amorphous GaGeSbTe (atomic ratio Ga:Ge:Sb:Te = 14:4:8:74) by ML-r2SCAN+D3 (remark: a learned potential made the glass) -> formation energy E_f -0.05 eV atom⁻¹